Estimated by a model fitted to DFT

Calculations on the first-neighbour pair formed by the C_Al substitutional defect and the Mn_Al substitutional defect in wurtzite AlN with ML-predicted HSE06 (remark: shallow levels aren't counted) yield a 0/-1 transition level relative to the CBM (downward) of 1.23 eV.